Estimates, from a fitted model

# ML-estimated Debye characteristic temperature [K]; ML-estimated thermal conductivity [W/(m K)]; ML-estimated melting temperature [K]; ML-estimated compression modulus [GPa]; ML-estimated enthalpy of formation from the elements [eV/atom]
Nb4In20S | 200 7.5 900 65 -0.15
Ce6Si4O17 | 450 3.10 2200 133 -3.65
P5Pd | 400 9.2 1100 82 -0.26
Na2ZnPb | 180 1.21 750 26.3 -0.18
K3NaSi3Se8 [No. 125] | 170 0.80 840 17.3 -1.02
Ca5Te4O | 230 2.33 1800 45.9 -2.06
Ce3Ni3Sn4 | 250 1.99 1500 83 -0.70
NdGaH3 | 410 4.45 1100 68 -0.52
Y2Pt2O7 | 450 6.7 2100 216 -2.26
V2SnN | 360 17.3 1700 160 -0.68
V0.94Lu0.06 | 350 14.8 1900 154 -0.02
Na3Ca2NbO6 [No. 70] | 500 2.59 1900 86 -2.73
Lu5Cu3 | 170 11.7 1100 65 -0.25
V0.49Au1.51 | 190 17.8 1300 154 -0.03
Pt7Nb3 | 320 34.0 2200 253 -0.63
Ca3ZnN2O | 490 3.89 1600 94 -1.52
SBi | 170 0.94 960 40.1 -0.30
LaIn4Ge2Pd | 220 15.4 1000 74 -0.51
Eu2Co2Al0.92Si0.08 | 220 3.91 1100 53 -0.24
K2CaMn2N2 | 310 3.11 1100 45.0 -0.46
BaIn2 | 190 2.73 1200 33.0 -0.50
GaP0.82N0.18 [No. 186] | 440 10.4 1500 96 -0.49
Ti3RhGe | 400 7.8 1800 152 -0.69
Nb5.1Co7.9 | 390 12.1 1600 215 -0.18